Machine-learning estimates, not calculations

| Formula | Functional | Remark | Work of separation [J/m²] |
|---|---|---|---|
| cubic FeCo(110)/cubic lanthanum(111) junction | ML-r2SCAN+rVV10 | - | 3.39 |
| orthorhombic YGe₃(010)/cubic titanium nickel tin (110) junction | ML-r2SCAN+rVV10 | this method failed a lab check: work of separation | 2.86 |
| silica(100) [I4̄2d]/cubic rubidium selenide (111) junction | ML-r2SCAN+rVV10 | - | 0.57 |
| fcc copper(100)/tetragonal silver pertechnetate (101) junction | ML-r2SCAN+rVV10 | this method failed a lab check: work of separation | 1.4 |
| P6/mmm HfB2(10-11) on Pm-3m SrMg(100) | ML-r2SCAN+rVV10 | - | 2.2 |
| orthorhombic copper germanium telluride (101)/A15 Nb₃Au(111) junction | ML-r2SCAN+rVV10 | - | 3.2 |
| yttrium(0001)–titanium disilicide (111) (C54 type) interface | ML-r2SCAN+rVV10 | this method has passed no lab check, and failed one on pairs that react | 2.94 |
| monoclinic titanium monoxide (201̄)/cubic ScAuSn(100) junction | ML-r2SCAN+rVV10 | this method failed a lab check: work of separation | 2.13 |
| R-3c LaCuO3(10-14) on P4/mbm Ta3B2(110) | ML-r2SCAN+rVV10 | - | 5.81 |
| CaCu5-type ThIr₅(101̄0)/tetragonal Sr₄P₂O(110) junction | ML-r2SCAN+rVV10 | this method failed a lab check: work of separation | 2.08 |
| P4/mmm FePt(101) on R-3m Ca2Pt3O8(0001) | ML-r2SCAN+rVV10 | this method failed a lab check: work of separation | 0.63 |
| hexagonal niobium gallium carbide (0001)/hexagonal nickel arsenide (101̄1) junction | ML-r2SCAN+rVV10 | - | 4.19 |
| rock-salt indium monotelluride (111)/cubic iridium(100) junction | ML-r2SCAN+rVV10 | - | 2.87 |
| Pm-3m Ti3AlN(100) on Pnma LaAsTe(100) | ML-r2SCAN+rVV10 | this method failed a lab check: work of separation | 2.11 |
| orthorhombic Fe₃Al₂Si₄(001)/cubic iron(100) junction | ML-r2SCAN+rVV10 | - | 4.43 |
| P63/mmc Hf(10-11) on Fm-3m Pt(111) | ML-r2SCAN+rVV10 | - | 5.84 |
| half-Heusler niobium iron antimonide (110)/trigonal lanthanum oxyselenide (011̄1) junction | ML-r2SCAN+rVV10 | - | 1.15 |
| tetragonal molybdenum dioxide (001)/hexagonal technetium(0001) junction | ML-r2SCAN+rVV10 | - | 2.47 |
| monoclinic Pt₃Si(111̄)/silica(101) [I4̄2d] junction | ML-r2SCAN+rVV10 | this method failed a lab check: work of separation | 2.29 |
| hexagonal LaCu₂(0001)/cubic zinc aluminate (111) junction | ML-r2SCAN+rVV10 | this method failed a lab check: work of separation | 3.01 |
| trigonal titanium diselenide (0001)/trigonal Co₂AlSi₂(0001) junction | ML-r2SCAN+rVV10 | - | 0.45 |
| tantalum nitride (101̄1) [P6̄2m]/orthorhombic dicalcium silicate (010) junction | ML-r2SCAN+rVV10 | this method failed a lab check: work of separation | 1.78 |
| orthorhombic SRO(010)/orthorhombic Ti₆Ge₅(010) junction | ML-r2SCAN+rVV10 | - | 3.59 |
| fcc lead(100)/fluorite-type nickel disilicide (111) junction | ML-r2SCAN+rVV10 | - | 1.3 |